In(101)/baryte-structured BaSO4(100) interface; ML-r²SCAN+rVV10 with HSE06 band edges; n-SBH 2.90 eV
NiAl(110) on Ga2O3(01−12) (corundum structure); ML-r²SCAN+rVV10 with HSE06 band edges; n-SBH 0.92 eV
Pt(001) on LaAlO3(10−14) (rhombohedral perovskite structure); ML-r²SCAN+rVV10 with HSE06 band edges; n-SBH 2.37 eV
Re(0001)/rock salt-structured SrO(001) interface; ML-r²SCAN+rVV10 with HSE06 band edges; n-SBH 2.03 eV
Al(111)/Zr-terminated orthorhombic perovskite-structured SrZrO3(101) interface; ML-r²SCAN+rVV10 with HSE06 band edges; n-SBH 1.31 eV
RuAl(110)/rhombohedral trifluoride-structured AlF3(11−20) interface; ML-r²SCAN+rVV10 with HSE06 band edges; n-SBH 2.05 eV
Ta(110)/zircon-structured YVO4(100) interface; ML-r²SCAN+rVV10 with HSE06 band edges; n-SBH 0.35 eV
V(110)/Ga2O3(0001) (corundum type) interface; ML-r²SCAN+rVV10 with HSE06 band edges; n-SBH 0.53 eV
NiAl(110)/β-NaFeO2-structured MgSiN2(100) interface; ML-r²SCAN+rVV10 with HSE06 band edges; n-SBH 3.16 eV
CuPd(110) on WO3(−101) (monoclinic tungsten trioxide structure); ML-r²SCAN+rVV10 with HSE06 band edges; n-SBH 0.06 eV
Ta(110)/ZrO2-terminated cubic perovskite-structured BaZrO3(001) interface; ML-r²SCAN+rVV10 with HSE06 band edges; n-SBH 0.88 eV
Al(001) on ZrO2(001) (tetragonal zirconia structure); ML-r²SCAN+rVV10 with HSE06 band edges; n-SBH 0.86 eV